Estimates, from a fitted model

compound | ML-estimated volume per atom [Å³]
KYSe4 27
Tb4Ge6Zn5 (space group Cmc21) 19.4
Ge0.02Pb0.98IBr 35
PdNdSn2Se6 25
CsCoPO3F3 (space group P21) 15.7
ClCoH6N2OP6 14.3
Hf5Sb3 22
Y2PdGa12 18.3
SrGaAu 24
Cd0.99Zn0.01S 25
Cs0.44Co0.86V1.56F6 (space group Fd-3m) 13.6
Ca2GaSbS5 24
Pr7Hg3P3Se2O7 19.9
Tm5Re24 16.7
Cr2N8O 13.9
CrCoF6 12.1